Machine-learning estimates, not calculations

With ML-estimated r2SCAN+rVV10, we obtain for Ce(111) bonded to KBr(001) (remark: this method failed a lab check: a work of adhesion's change between two substrates) a work of separation (WoS) of 0.43 J/m².

With ML-estimated r2SCAN+rVV10, we obtain for ScSi(111) covered by NiGe(101) a work of interfacial separation of 2.91 J/m².

With ML-estimated r2SCAN+rVV10, we obtain for Sr(001) bonded to ScN(001) (remark: this method failed its lab check) a work of separation (WoS) of 0.76 J/m².

With ML-estimated r2SCAN+rVV10, we obtain for KPrTe2(10-14) covered by Pt5Se4(001) (remark: this method failed a lab check: work of separation) a work of interfacial separation of 0.82 J/m².

Calculations on Sn(100) bonded to rutile-type GeO2(110) with ML-estimated r2SCAN+rVV10 (remark: this method failed a lab check: a work of adhesion's change between two substrates) yield a work of separation (WoS) of 0.74 J/m².

Calculations on RbErO2(10-14) covered by LiGa(110) with ML-estimated r2SCAN+rVV10 (remark: this method failed a lab check: work of separation) yield a work of interfacial separation of 0.8 J/m².

Calculations on Sr(0001) covered by Sn(110) with ML-estimated r2SCAN+rVV10 yield a work of interfacial separation of 1.82 J/m².

Calculations on LaAsTe(101) covered by Ni2In3(01-11) with ML-estimated r2SCAN+rVV10 (remark: this method failed a lab check: work of separation) yield a work of interfacial separation of 1.01 J/m².

Calculations on RbPrSe2(10-14) covered by Hf2Ge(101) with ML-estimated r2SCAN+rVV10 (remark: this method failed a lab check: work of separation) yield a work of interfacial separation of 1.1 J/m².

Calculations on CaO(100) covered by PrCd(100) with ML-estimated r2SCAN+rVV10 (remark: this method failed a lab check: work of separation) yield a work of interfacial separation of 0.81 J/m².

Calculations on P6/mmm NdGa2(0001) on Pbcn W2C(101) with ML-estimated r2SCAN+rVV10 yield a work of interfacial separation of 3.83 J/m².

Calculations on Gd3GaO6(110) covered by Nb5Te4(110) with ML-estimated r2SCAN+rVV10 (remark: this method failed a lab check: work of separation) yield a work of interfacial separation of 0.73 J/m².

Calculations on Pm-3m TaIr3(100) on Fm-3m Au(100) with ML-estimated r2SCAN+rVV10 yield a work of interfacial separation of 4.26 J/m².

With ML-estimated r2SCAN+rVV10, we obtain for Sb2AsS2(20-1) covered by TiW(111) [bcc (111)] (remark: this method failed a lab check: work of separation) a work of interfacial separation of 3.53 J/m².

With ML-estimated r2SCAN+rVV10, we obtain for RbSmS2(11-20) covered by Al(111) (remark: this method failed a lab check: work of separation) a work of interfacial separation of 0.84 J/m².

Calculations on Fd-3m Bi2Ir2O7(111) on R-3m RbNdSe2(0001) with ML-estimated r2SCAN+rVV10 (remark: this method failed a lab check: work of separation) yield a work of interfacial separation of 0.59 J/m².